Estimates, from a fitted model

# ML-estimated high-frequency dielectric constant; ML-estimated point of fusion [K]; ML-estimated bulk modulus B [gigapascals]; ML-estimated band gap [eV]; ML-estimated Debye temperature [K]
NdYO3 4.12, 2500, 149, 5.39, 445
MgGaCl5 2.78, 530, 14.5, 5.86, 206
Na2Y2ZnSe2Br6 3.71, 900, 22.0, 3.27, 172
Cs2O0.75S0.25 (#164) 3.84, 750, 15.6, 1.96, 110
Li4Si5O12 2.38, 1400, 69, 8.05, 667
Li2W2S7 6.2, 870, 21.9, 1.90, 207
SrMo2O4 (Fd-3m) 4.34, 2000, 132, 1.96, 336
CuN2 8.0, 740, 70, 2.42, 380
Cd6ZrAs6O23 3.32, 1400, 93, 4.00, 351
Fe2W3O8 5.7, 1700, 154, 1.10, 381
Ba2SrPd3O6 4.94, 1700, 80, 1.74, 249
CsBaCo2F7 2.22, 1200, 44.7, 4.10, 290
Fe2S3O8 3.07, 840, 39.6, 3.24, 364
SmGaO3 4.16, 2000, 185, 4.94, 513
Ca2SrSb2 7.4, 1600, 32.5, 1.68, 223
HgS7Bi4 12.8, 1000, 42.7, 1.12, 182
HgRh2S4 11.4, 1400, 112, 1.13, 242
AlGa2Li7N7V 4.85, 1400, 98, 2.72, 647
CsV2S5 6.0, 1100, 20.9, 0.81, 202
HfF0.4845Cl2.7455 5.1, 840, 21.9, 1.82, 178
PCl5 3.29, 250, 7.5, 3.66, 160
Mn1.92Fe0.08SnO4 3.99, 1700, 147, 2.84, 454
CsAlS2 3.55, 1300, 21.5, 4.70, 187
KP3 5.8, 770, 14.5, 2.07, 234
Se3Cl2 5.4, 390, 11.3, 2.24, 141
SrFe4O7 4.80, 1700, 136, 2.00, 465
Mn2SeI4Br4 5.5, 590, 15.1, 1.90, 127
EuGa3Ag4As5 15.0, 1100, 68, 0.55, 218
Ti0.92Si0.08F4 2.34, 550, 23.3, 5.62, 346
HfGeSe2S 9.7, 1300, 34.2, 1.21, 209
CrAgTe4Sn 15.9, 930, 37.6, 0.14, 154
GeC 7.3, 2000, 198, 2.58, 741